a-HfO$_2$ covered by PtIn
functional: ML-DFT (r2SCAN)
remark: a learned potential made the glass; this method failed a lab check
effective work function: 4.19 eV

a-HfO$_2$ covered by Zn$_3$Sc
functional: ML-DFT (r2SCAN)
remark: a learned potential made the glass; this method failed a lab check
effective work function: 3.49 eV

a-HfO$_2$ covered by largely disordered AuZr
functional: ML-DFT (r2SCAN)
remark: a learned potential made the glass; this method failed a lab check
effective work function: 3.62 eV

a-ZrO$_2$ covered by largely disordered Mg$_3$Nb
functional: ML-DFT (r2SCAN)
remark: a learned potential made the glass; this method failed a lab check
effective work function: 3.51 eV

a-ZrO$_2$ covered by Ta$_3$Zn
functional: ML-DFT (r2SCAN)
remark: a learned potential made the glass; this method failed a lab check
effective work function: 3.95 eV

a-HfO$_2$ covered by crystalline Ga$_3$Hf, with 7 interfacial O atoms per nm²
functional: ML-DFT (r2SCAN)
remark: a learned potential made the glass; this method failed a lab check
effective work function: 4.06 eV

a-SiO$_2$ covered by MoSc
functional: ML-DFT (r2SCAN)
remark: a learned potential made the glass; this method failed a lab check
effective work function: 3.34 eV

Ca3Mo on amorphous HfO2
functional: ML-DFT (r2SCAN)
remark: a learned potential made the glass; this method failed a lab check
effective work function: 3.25 eV

a-Al$_2$O$_3$ covered by MnPt
functional: ML-DFT (r2SCAN)
remark: a learned potential made the glass; this method failed a lab check
effective work function: 4.84 eV

crystalline Pt3Mo on amorphous ZrO2
functional: ML-DFT (r2SCAN)
remark: a learned potential made the glass; this method failed a lab check
effective work function: 4.77 eV

crystalline Mo3ScN4 on amorphous HfO2
functional: ML-DFT (r2SCAN)
remark: a learned potential made the glass; this method failed a lab check
effective work function: 3.78 eV

a-HfO$_2$ covered by Zr$_3$Sb
functional: ML-DFT (r2SCAN)
remark: a learned potential made the glass; this method failed a lab check
effective work function: 3.48 eV

a-Al$_2$O$_3$ covered by Bi$_3$Mn, with 4.5 interfacial O atoms per nm²
functional: ML-DFT (r2SCAN)
remark: a learned potential made the glass; this method failed a lab check
effective work function: 4.97 eV

a-ZrO$_2$ covered by Si$_3$Mo
functional: ML-DFT (r2SCAN)
remark: a learned potential made the glass; this method failed a lab check
effective work function: 3.92 eV

Zr3Nb on amorphous ZrO2
functional: ML-DFT (r2SCAN)
remark: a learned potential made the glass; this method failed a lab check
effective work function: 3.73 eV

a-HfO$_2$ covered by Nb$_3$Si
functional: ML-DFT (r2SCAN)
remark: a learned potential made the glass; this method failed a lab check
effective work function: 3.78 eV

a-ZrO$_2$ covered by crystalline CuZn, with 4.5 interfacial O atoms per nm²
functional: ML-DFT (r2SCAN)
remark: a learned potential made the glass; this method failed a lab check
effective work function: 4.69 eV

a-Al$_2$O$_3$ covered by Zr$_3$Pt, with 4.5 interfacial O atoms per nm²
functional: ML-DFT (r2SCAN)
remark: a learned potential made the glass; this method failed a lab check
effective work function: 3.66 eV

a-ZrO$_2$ covered by Lu$_3$Ga, with 4.5 interfacial O atoms per nm²
functional: ML-DFT (r2SCAN)
remark: a learned potential made the glass; this method failed a lab check
effective work function: 3.48 eV

Ni3Ga on amorphous ZrO2 with 4.5 O/nm² between them
functional: ML-DFT (r2SCAN)
remark: a learned potential made the glass; this method failed a lab check
effective work function: 4.84 eV

a-Al$_2$O$_3$ covered by crystalline W$_3$Al
functional: ML-DFT (r2SCAN)
remark: a learned potential made the glass; this method failed a lab check
effective work function: 4.21 eV

a-Al$_2$O$_3$ covered by crystalline Ta$_3$Mo, with 2 interfacial O atoms per nm²
functional: ML-DFT (r2SCAN)
remark: a learned potential made the glass; this method failed a lab check
effective work function: 4.05 eV

a-ZrO$_2$ covered by GaIr, with 2 interfacial O atoms per nm²
functional: ML-DFT (r2SCAN)
remark: a learned potential made the glass; this method failed a lab check
effective work function: 4.58 eV

a-ZrO$_2$ covered by Ti$_3$Ba
functional: ML-DFT (r2SCAN)
remark: a learned potential made the glass; this method failed a lab check
effective work function: 3.55 eV

a-ZrO$_2$ covered by Co$_3$Ru, with 4.5 interfacial O atoms per nm²
functional: ML-DFT (r2SCAN)
remark: a learned potential made the glass; this method failed a lab check
effective work function: 4.91 eV

a-ZrO$_2$ covered by Al$_3$Cu
functional: ML-DFT (r2SCAN)
remark: a learned potential made the glass; this method failed a lab check
effective work function: 3.62 eV

a-HfO$_2$ covered by HfMo
functional: ML-DFT (r2SCAN)
remark: a learned potential made the glass; this method failed a lab check
effective work function: 3.58 eV

a-ZrO$_2$ covered by crystalline W$_3$BaN$_4$
functional: ML-DFT (r2SCAN)
remark: a learned potential made the glass; this method failed a lab check
effective work function: 3.68 eV

a-HfSiO$_4$ covered by Ti$_3$Sn
functional: ML-DFT (r2SCAN)
remark: a learned potential made the glass; this method failed a lab check
effective work function: 4.06 eV

crystalline V3WN4 on amorphous ZrO2
functional: ML-DFT (r2SCAN)
remark: a learned potential made the glass; this method failed a lab check
effective work function: 3.78 eV

a-ZrO$_2$ covered by crystalline CoWC$_2$, with 7 interfacial O atoms per nm²
functional: ML-DFT (r2SCAN)
remark: a learned potential made the glass; this method failed a lab check
effective work function: 4.41 eV

largely disordered Al3Mo on amorphous ZrO2
functional: ML-DFT (r2SCAN)
remark: a learned potential made the glass; this method failed a lab check
effective work function: 3.67 eV